# Surrogate-model predictions for real and hypothetical materials (not simulated directly)

crystal	space group	system	method	result
Rb$_{2}$UO$_{4}$	I4/mmm	-	ML-r²SCAN + spin-orbit coupling	electronic band gap at the r2SCAN+SOC level 1.7 eV
C$_{4}$H$_{10}$Cl$_{2}$CuN$_{2}$O$_{4}$	C2/c	-	ML-r²SCAN+rVV10	electron density-of-states effective mass 16 mₑ
AuFeSe$_{3}$	C2/m	-	ML-r²SCAN+rVV10	smallest principal value of unscreened ħω_p 1.0 eV
Au$_{3}$Mo$_{4}$O$_{12}$	R$\bar{3}$	-	ML-r²SCAN+U	elastic tensor component C$_{33}$ 314 GPa
Ca$_{2}$ZrRuO$_{6}$	P2$_{1}$/c	-	ML-r²SCAN	DOS at E$_{F}$ 0.17 per eV per atom
LiCrSe$_{2}$S$_{2}$	P4/mcc	-	ML-r²SCAN	specific heat at constant volume at 298 K 0.49 kJ/(kg K)
CaScAl$_{11}$	C2/m	-	ML-r²SCAN	mean imaginary part of the interband dielectric function from 800 to 2500 nm 82
Ba2LaCu2GaO7	Ima2	at 300 K	ML-r²SCAN	lattice contribution to the thermal diffusivity 1.2 mm²/s
La9Zn6Si8Ni4Rh2	P2/m	-	ML-r²SCAN	elastic tensor component C$_{44}$ 46 GPa
Ta$_{3}$Mo	P$\bar{1}$	-	ML-PBEsol	ρ 16 g/cm^3
YMg$_{4}$Nb$_{5}$CoTc$_{4}$Ir	P4/mmm	-	ML-r²SCAN	interband imaginary permittivity ε″ at 1.5 eV 30
YTiTaO$_{6}$	Cm	-	ML-r²SCAN	elastic tensor component C$_{13}$ 122 GPa